Calculated results with some random noise added

## 4H-SiC (P63mc), C on Si's site next to interstitial H
approximate HSE results
association energy (isolated defects minus complex) for C_Si^{0} + H_i^{0} → (C_Si–H_i)^{0}: 2.38 eV

## monoclinic HfO2, H_i–C_O center
approximate HSE results
association energy (isolated defects minus complex) for C_O^{-2} + H_i^{+1} → (C_O–H_i)^{-1}: 1.63 eV

## β-Ga2O3 (C2/m, #12), V_Ga–Be_Ga center
approximate HSE results
remark: Be_Ga–v_Ga(-4) may not be converged; Be_Ga–v_Ga can rearrange into a lower defect; v_Ga can rearrange into a lower defect
association energy (isolated defects minus complex) for Be_Ga^{-1} + V_Ga^{-3} → (Be_Ga–V_Ga)^{-4}: -0.98 eV